Approximate values from a learned model for known or invented materials.

amorphous Ge24Te76 / an ML model of a learned potential / density ρ: 5.3 g/cc
amorphous As18Ga7Te75 / an ML model of a learned potential / density ρ: 5.5 g/cc
amorphous Ta48Si40Ti12 oxynitride with 36% N / an ML model of a learned potential / density ρ: 5.4 g/cc
amorphous Ge29As21Te50 / an ML model of a learned potential / density ρ: 5.2 g/cc
amorphous Te13As13Se74 / an ML model of a learned potential / density ρ: 4.4 g/cc
amorphous V43Mg31Si26 oxide / an ML model of a learned potential / density ρ: 3.3 g/cc
amorphous Ge26Ga9Si16Se18S31 / an ML model of a learned potential / density ρ: 3.3 g/cc
amorphous Si0.94Ti0.06O1.381N0.413 / an ML model of a learned potential / density ρ: 2.5 g/cc
amorphous As16Sb13Se71 / an ML model of a learned potential / density ρ: 4.6 g/cc
amorphous Si0.64Sr0.26Al0.1O0.845N0.563 / an ML model of a learned potential / density ρ: 3.3 g/cc
amorphous Ga17Se83 / an ML model of a learned potential / density ρ: 4.3 g/cc
amorphous 90.1SiO2-9.9Y2O3 (mol%) / an ML model of a learned potential / density ρ: 2.7 g/cc
amorphous Ge26Si14Se44Te16 / an ML model of a learned potential / density ρ: 4.2 g/cc
amorphous Ga0.65Al0.35O0.965N0.357 / an ML model of a learned potential / density ρ: 3.9 g/cc
amorphous Ga39Sb16Se45 / an ML model of a learned potential / density ρ: 4.9 g/cc
amorphous 29.9Al2O3-41.6TeO2-28.6SrO (mol%) / an ML model of a learned potential / density ρ: 3.9 g/cc
amorphous Ge23Ga16Te61 / an ML model of a learned potential / density ρ: 5.3 g/cc
amorphous Si84Mg13Y3 oxide / an ML model of a learned potential / density ρ: 2.3 g/cc
amorphous Si73La16Al11 oxynitride with 14% N / an ML model of a learned potential / density ρ: 3.2 g/cc
amorphous Si43Ge11Se46 / an ML model of a learned potential / density ρ: 3.5 g/cc
amorphous Si0.61Sc0.27Ti0.12O1.243N0.414 / an ML model of a learned potential / density ρ: 3.0 g/cc
amorphous Se92La8 oxide / an ML model of a learned potential / density ρ: 3.9 g/cc
amorphous Ge29Si16S55 / an ML model of a learned potential / density ρ: 2.6 g/cc
amorphous La0.5Si0.3Al0.2O1.326N0.216 / an ML model of a learned potential / density ρ: 4.8 g/cc
amorphous 32.6La2O3-55.1SiO2-7.2Al2O3-5.1Sc2O3 (mol%) / an ML model of a learned potential / density ρ: 4.5 g/cc
amorphous Ga50Sb7Te29Se14 / an ML model of a learned potential / density ρ: 5.0 g/cc
amorphous Si0.48Al0.47Ta0.05O0.952N0.559 / an ML model of a learned potential / density ρ: 3.2 g/cc
amorphous 38.9Al2O3-54.2SiO2-6.9TiO2 (mol%) / an ML model of a learned potential / density ρ: 2.6 g/cc
amorphous 69.5TiO2-19.8La2O3-10.8SiO2 (mol%) / an ML model of a learned potential / density ρ: 5.0 g/cc
amorphous Ge33Si18Se49 / an ML model of a learned potential / density ρ: 4.0 g/cc
amorphous Y49Si44Sc7 oxynitride with 15% N / an ML model of a learned potential / density ρ: 4.1 g/cc
amorphous Sb15Ga9Te59Se17 / an ML model of a learned potential / density ρ: 5.6 g/cc